{"formula": "amorphous Hf₀.₄₈Ta₀.₂₈Zr₀.₂₄O₂.₁₄", "xc": "ML-r2SCAN with HSE06's shift", "remark": "a learned potential made the glass; this method failed a lab check", "predicted E_Tauc [eV]": 4.91}
{"formula": "BiCO₃", "sg": "P1̄", "xc": "ML-r²SCAN", "remark": "without LO-TO splitting", "highest-frequency Γ mode without LO–TO splitting [1/cm]": 1518}